Machine-learning estimates, not calculations

{"compound": "Fm-3m ThSe(100) on Pm-3m KZnF3(110)", "method": "estimated r2SCAN+rVV10", "remark": "this method failed a lab check: work of separation", "ideal work of separation [J/m^2]": 1.07}
{"compound": "tetragonal CuAu(001) on top of hexagonal vanadium aluminum carbide (0001)", "method": "estimated r2SCAN+rVV10", "ideal work of separation [J/m^2]": 4.11}